Estimated by a model fitted to DFT

estimated r2SCAN+rVV10 gives Ga(010) on a LiGaO2(100) substrate (remark: this method failed a lab check: a work of adhesion's change between two substrates) a work of separation (WoS) of 1.66 J/m2.
estimated r2SCAN+rVV10 gives tetragonal BaTiO3(110) covered by LuPd(110) (remark: this method failed a lab check: work of separation) a work of interfacial separation of 1.83 J/m2.
estimated r2SCAN+rVV10 predicts that GaSb(110) covered by YMg(110) (remark: this method failed a lab check: work of separation) has a work of interfacial separation of 1.83 J/m2.
estimated r2SCAN+rVV10 gives MgBr2(0001) covered by Ag3PS4(010) a work of interfacial separation of 0.21 J/m2.
estimated r2SCAN+rVV10 predicts that Fe3Al2Si4(021) covered by Pd(110) has a work of interfacial separation of 4.43 J/m2.
estimated r2SCAN+rVV10 gives Sr(10-10) covered by WSi2(001) a work of interfacial separation of 2.4 J/m2.
estimated r2SCAN+rVV10 predicts that CaMg2As2(10-11) covered by Ac(100) (remark: this method failed a lab check: work of separation) has a work of interfacial separation of 1.07 J/m2.
estimated r2SCAN+rVV10 predicts that ScSe(100) covered by Hf3Al3C5(0001) has a work of interfacial separation of 1.42 J/m2.